Surrogate-model predictions

compound, symmetry, system, functional, remark, result
wurtzite BeO, -, defect pair of Zr substituting for Be and Zr substituting for Be, estimated DFT-HSE06, shallow levels aren't counted, trap level E_t − E_v (−2/−3) 9.28 eV
bixbyite In2O3, Ia-3, Ga on In's site next to La on In's site, estimated DFT-HSE06, -, binding energy E_b (positive = bound) for (Ga_In-La_In)⁺¹ formed from Ga_In⁰ + La_In⁺¹ 0.41 eV
diamond cubic Si, Fd-3m, defect pair of a substitutional Zn dopant and interstitial N, ML-estimated DFT-HSE06, shallow levels aren't counted, trap level E_t − E_v (+1/0) 0.28 eV
o-HfO2, Pca2_1, defect pair of Ta substituting for Hf and interstitial K, ML-estimated DFT-HSE06, -, binding energy E_b (positive = bound) for (Ta_Hf-K_i)⁻² formed from Ta_Hf⁻³ + K_i⁺¹ 1.21 eV
m-ZrO2, -, defect pair of Hf substituting for Zr and Mo substituting for Zr, ML-estimated DFT-HSE06, -, binding energy E_b (positive = bound) for (Hf_Zr-Mo_Zr)⁻¹ formed from Hf_Zr⁰ + Mo_Zr⁻¹ -0.02 eV
monoclinic Ga2O3, -, defect pair of C substituting for O and Te substituting for O, ML-estimated DFT-HSE06, shallow levels aren't counted, trap level E_t − E_v (+2/0) 2.23 eV
CaF2, Fm-3m, "interstitial As (As_i) diffusion, fluorite-type, 5+ charge state", estimated DFT-r2SCAN, -, migration barrier 2.62 eV
sphalerite ZnSe, -, defect pair of C substituting for Zn and Sn substituting for Zn, ML-estimated DFT-HSE06, shallow levels aren't counted, trap level E_t − E_v (+4/+2) 0.48 eV
2H-MoS2, P6_3/mmc, defect pair of interstitial Co and a Mo interstitial, ML-DFT-HSE06, -, binding energy E_b (positive = bound) for E_F at the VBM -0.62 eV
InGaAs2, P-4m2, "interstitial Ru (Ru_i) diffusion, ordered zinc-blende, 1+ charge state", ML-predicted DFT-HSE06, -, migration barrier 0.6 eV
alpha-SnO, -, defect pair of Al substituting for Sn and P substituting for Sn, ML-predicted DFT-HSE06, shallow levels aren't counted, trap depth E_c − E_t (+1/0) 0.42 eV
hexagonal GaN, -, defect pair of In substituting for Ga and a N vacancy defect, ML-estimated DFT-HSE06, -, binding energy E_b (positive = bound) for (In_Ga-Vac_N)⁺¹ formed from In_Ga⁰ + Vac_N⁺¹ 0.57 eV
hafnon (HfSiO4), -, defect pair of Sc substituting for Hf and a Si-on-Hf antisite defect, estimated DFT-HSE06, shallow levels aren't counted, trap level E_t − E_v (−2/−3) 5.73 eV
Ge, Fd-3m, "interstitial Au (Au_i) diffusion, diamond-cubic, 1+ charge state", ML-estimated DFT-HSE06, -, migration barrier 0.17 eV
rhombohedral LaAlO3, -, defect pair of B substituting for Al and Hf substituting for La, ML-estimated DFT-HSE06, shallow levels aren't counted, trap level E_t − E_v (0/−1) 5.3 eV
MgO, Fm-3m, Br on O's site next to C on Mg's site, surrogate DFT-HSE06, shallow levels aren't counted, trap level E_t − E_v (−3/−4) 6.53 eV